# Approximate values from a learned model (not first-principles results)

When monolayer GaS on Zn(10-10) is calculated with ML-r2SCAN+rVV10, the unrelaxed work of separation W_sep is 0.3 J/m2.
When h-BN monolayer supported on NiSi2(110) is calculated with ML-r2SCAN+rVV10, the unrelaxed work of separation W_sep is 0.3 J/m2.
When Sb2Te3 monolayer supported on ZrSiTe is calculated with ML-r2SCAN+rVV10, the unrelaxed work of separation W_sep is 0.3 J/m2.
We ran ML-r2SCAN+rVV10 on monolayer Bi2Se3 on Hf(0001) and found that its unrelaxed work of separation W_sep is 5.2 J/m2.
We ran ML-r2SCAN+rVV10 on PdSe2 monolayer supported on Ru(10-11) and found that its unrelaxed work of separation W_sep is 4.4 J/m2.
When MoSe2 monolayer supported on Cu3Au(111) is calculated with ML-r2SCAN+rVV10, the unrelaxed work of separation W_sep is 0.8 J/m2.
When monolayer SnO on Hf(10-10) is calculated with ML-r2SCAN+rVV10, the unrelaxed work of separation W_sep is 2.3 J/m2.
We ran ML-r2SCAN+rVV10 on monolayer MoSSe (S side down) on Pb(100) and found that its unrelaxed work of separation W_sep is 0.4 J/m2.
When monolayer HfS2 on Ti(11-20) is calculated with ML-r2SCAN+rVV10, the unrelaxed work of separation W_sep is 3.7 J/m2.
We ran ML-r2SCAN+rVV10 on WSSe monolayer (S side down) supported on AuIn2(111) and found that its unrelaxed work of separation W_sep is 0.4 J/m2.
When phosphorene monolayer supported on graphite is calculated with ML-r2SCAN+rVV10, the unrelaxed work of separation W_sep is 0.3 J/m2.
We ran ML-r2SCAN+rVV10 on WSSe monolayer (Se side down) supported on Sn(100) and found that its unrelaxed work of separation W_sep is 0.4 J/m2.
When PbI2 monolayer supported on PtTe2 is calculated with ML-r2SCAN+rVV10, the unrelaxed work of separation W_sep is 0.2 J/m2.
We ran ML-r2SCAN+rVV10 on PtTe2 monolayer supported on IrO2(110) and found that its unrelaxed work of separation W_sep is 1.2 J/m2.
When MoSSe monolayer (S side down) supported on MoSi2(110) is calculated with ML-r2SCAN+rVV10, the unrelaxed work of separation W_sep is 1.0 J/m2.
When GaTe monolayer supported on TiS2 is calculated with ML-r2SCAN+rVV10, the unrelaxed work of separation W_sep is 0.2 J/m2.
We ran ML-r2SCAN+rVV10 on Sb2Te3 monolayer supported on W(110) and found that its unrelaxed work of separation W_sep is 3.1 J/m2.
When BiOBr monolayer supported on NiSi2(111) is calculated with ML-r2SCAN+rVV10, the unrelaxed work of separation W_sep is 0.3 J/m2.
When GeS monolayer supported on Cu(111) is calculated with ML-r2SCAN+rVV10, the unrelaxed work of separation W_sep is 1.1 J/m2.
When ZrSe2 monolayer supported on Zn(10-10) is calculated with ML-r2SCAN+rVV10, the unrelaxed work of separation W_sep is 0.5 J/m2.
We ran ML-r2SCAN+rVV10 on GeSe monolayer supported on ZrSiTe and found that its unrelaxed work of separation W_sep is 0.3 J/m2.
We ran ML-r2SCAN+rVV10 on WSi2N4 monolayer supported on IrO2(110) and found that its unrelaxed work of separation W_sep is 0.5 J/m2.
When ZrS3 monolayer supported on NiSi2(110) is calculated with ML-r2SCAN+rVV10, the unrelaxed work of separation W_sep is 0.4 J/m2.
When monolayer InSe on NiSi2(110) is calculated with ML-r2SCAN+rVV10, the unrelaxed work of separation W_sep is 0.3 J/m2.
We ran ML-r2SCAN+rVV10 on monolayer ZrNCl on In(001) and found that its unrelaxed work of separation W_sep is 0.3 J/m2.
We ran ML-r2SCAN+rVV10 on monolayer ZrNCl on In(101) and found that its unrelaxed work of separation W_sep is 0.3 J/m2.
When GaTe monolayer supported on Cd(0001) is calculated with ML-r2SCAN+rVV10, the unrelaxed work of separation W_sep is 0.3 J/m2.
When SnO monolayer supported on Sn(101) is calculated with ML-r2SCAN+rVV10, the unrelaxed work of separation W_sep is 0.3 J/m2.
When ZrS3 monolayer supported on Tl(10-10) is calculated with ML-r2SCAN+rVV10, the unrelaxed work of separation W_sep is 0.4 J/m2.
When monolayer Bi2Se3 on NiSi2(110) is calculated with ML-r2SCAN+rVV10, the unrelaxed work of separation W_sep is 0.4 J/m2.
We ran ML-r2SCAN+rVV10 on WSi2N4 monolayer supported on PtTe and found that its unrelaxed work of separation W_sep is 0.3 J/m2.